Machine-learning estimates, not calculations

monoclinic HfO2 (P21/c), substitutional Nb on the Hf sublattice beside Cu in place of one Hf atom | ML-estimated HSE06 (remark: shallow levels aren't counted) | E(+1/0) − E_VBM: 0.73 eV